Output of a DFT surrogate for materials that may not exist (not simulated directly).

crystal; symmetry; functional; real part of the refractive index
Li6InGaAs4W4O28; C2; ML-DFT-HSE06; 1.97
thulium aluminum iron oxide (TmAlFe2O6); Pmc21, no. 26; ML-DFT-r2SCAN; 2.30
magnesium gallium chloride (MgGa2Cl8); C2/c, no. 15; ML-r2SCAN and r2SCAN+rVV10; 1.666
aluminum rhodium fluoride (AlRhF6); R-3, no. 148; ML-DFT-HSE06; 1.585
gadolinium tantalum oxide (GdTaO3); Ima2, no. 46; ML-r2SCAN, of the electrons alone, at long wavelengths; 2.75
copper molybdenum tungsten oxide (Cu8Mo5W2O25); P21, no. 4; ML-r2SCAN+U and HSE06; 2.18
Al2Gd2O7Sr; P1, no. 1; ML-DFT-HSE06; 1.93
GdRhO3; Pm-3m; ML-DFT-r2SCAN; 2.94
MgBe2WN4; I-42m; ML-r2SCAN and r2SCAN+rVV10; 2.31
BiOSe; P2/m; ML-DFT-HSE06; 3.13
As2Ga2O7Sr; R32, no. 155; ML-DFT-HSE06; 1.72
lithium zinc aluminum phosphide (LiZnAlP2); I4/m, no. 87; ML-r2SCAN, of the electrons alone, at long wavelengths; 2.71
MgAuCl5; P-1; ML-DFT-r2SCAN; 1.90
SrFe2O4; Pnma; ML-DFT-HSE06; 2.27
half-Heusler NiSnTh; -; ML-DFT-r2SCAN; 5.08
strontium platinum fluoride (SrPtF6); P21/c, no. 14; ML-DFT-HSE06; 1.554